{"compound": "La4MnRh3", "space_group": "No. 25", "method": "ML-DFT (r2SCAN)", "states at the Fermi level [per eV per atom]": 0.624}
{"compound": "Co2Sc5Ir2", "space_group": "C2/m", "method": "ML-DFT (r2SCAN)", "states at the Fermi level [per eV per atom]": 0.534}
{"compound": "cesium graphite (CsC8)", "space_group": "No. 191", "method": "ML-DFT (r2SCAN)", "states at the Fermi level [per eV per atom]": 0.206}
{"compound": "Ba4Nb6Ru2Sr5", "space_group": "No. 25", "method": "ML-DFT (r2SCAN)", "states at the Fermi level [per eV per atom]": 0.79}
{"compound": "HfSbY", "space_group": "No. 129", "method": "ML-r²SCAN+rVV10", "states at the Fermi level [per eV per atom]": 0.665}
{"compound": "Al3Ni2Y2", "space_group": "No. 12", "method": "ML-DFT (r2SCAN)", "states at the Fermi level [per eV per atom]": 0.573}
{"compound": "B3NbRu", "space_group": "No. 63", "method": "ML-DFT (r2SCAN)", "states at the Fermi level [per eV per atom]": 0.305}
{"compound": "TiFe4Ge2", "space_group": "P42/mnm", "method": "ML-DFT (r2SCAN)", "states at the Fermi level [per eV per atom]": 0.601}
{"compound": "Ir9Ta2V", "space_group": "No. 123", "method": "ML-DFT (r2SCAN)", "states at the Fermi level [per eV per atom]": 0.363}
{"compound": "Ac3B4Ta3Zn10", "space_group": "No. 38", "method": "ML-DFT (r2SCAN)", "states at the Fermi level [per eV per atom]": 0.382}
{"compound": "AuCSc3", "space_group": "No. 140", "method": "ML-DFT (r2SCAN)", "states at the Fermi level [per eV per atom]": 0.82}
{"compound": "Au3Ca5Mn8MoSb2", "space_group": "No. 156", "method": "ML-DFT (r2SCAN)", "states at the Fermi level [per eV per atom]": 0.403}
{"compound": "Cu2MnY", "space_group": "No. 62", "method": "ML-DFT (r2SCAN)", "states at the Fermi level [per eV per atom]": 0.562}
{"compound": "Co5HoSi3", "space_group": "No. 62", "method": "ML-DFT (r2SCAN)", "states at the Fermi level [per eV per atom]": 0.391}
{"compound": "Sr2Ni3As4Ir3Ru4Rh4", "space_group": "P4/mmm", "method": "ML-DFT (r2SCAN)", "states at the Fermi level [per eV per atom]": 0.696}
{"compound": "Au20Pd14Rh3Y", "space_group": "No. 139", "method": "ML-DFT (r2SCAN)", "states at the Fermi level [per eV per atom]": 0.564}
{"compound": "Ag3Al2Sc2", "space_group": "No. 65", "method": "ML-DFT (r2SCAN)", "states at the Fermi level [per eV per atom]": 0.494}
{"compound": "Sr2Mo6Si3", "space_group": "R3", "method": "ML-DFT (r2SCAN)", "states at the Fermi level [per eV per atom]": 0.448}
{"compound": "Au3N5Nb2ScTi4Zr2", "space_group": "No. 160", "method": "ML-DFT (r2SCAN)", "states at the Fermi level [per eV per atom]": 0.422}
{"compound": "Zr3Cu2Ni3", "space_group": "P-62m", "method": "ML-DFT (r2SCAN)", "states at the Fermi level [per eV per atom]": 0.76}
{"compound": "AsSnY4", "space_group": "No. 123", "method": "ML-DFT (r2SCAN)", "states at the Fermi level [per eV per atom]": 0.619}
{"compound": "Ag6Hf3Pd8Rh4", "space_group": "No. 58", "method": "ML-DFT (r2SCAN)", "states at the Fermi level [per eV per atom]": 0.442}
{"compound": "Zr4In2AlN", "space_group": "P3m1", "method": "ML-DFT (r2SCAN)", "states at the Fermi level [per eV per atom]": 0.439}
{"compound": "Cu5P6Rh15Sc12Si2", "space_group": "No. 55", "method": "ML-DFT (r2SCAN)", "states at the Fermi level [per eV per atom]": 0.304}
{"compound": "Ir3MnZn2", "space_group": "No. 65", "method": "ML-DFT (r2SCAN)", "states at the Fermi level [per eV per atom]": 0.477}
{"compound": "LiCuGe2", "space_group": "Pmc21", "method": "ML-DFT (r2SCAN)", "states at the Fermi level [per eV per atom]": 0.200}
{"compound": "CrCuSe2Te2", "space_group": "No. 139", "method": "ML-r²SCAN+rVV10", "states at the Fermi level [per eV per atom]": 0.375}
{"compound": "Ca2Au4CuSn3", "space_group": "P-4m2", "method": "ML-DFT (r2SCAN)", "states at the Fermi level [per eV per atom]": 0.371}
{"compound": "Bi2IrO14PtSb2Sr", "space_group": "No. 123", "method": "ML-DFT (r2SCAN)", "states at the Fermi level [per eV per atom]": 0.159}
{"compound": "AsGe3Te4Y8", "space_group": "No. 166", "method": "ML-r²SCAN+rVV10", "states at the Fermi level [per eV per atom]": 0.168}
{"compound": "MgPd2SrZn2", "space_group": "No. 156", "method": "ML-DFT (r2SCAN)", "states at the Fermi level [per eV per atom]": 0.376}
{"compound": "TaNbNiRh", "space_group": "P4mm", "method": "ML-DFT (r2SCAN)", "states at the Fermi level [per eV per atom]": 0.539}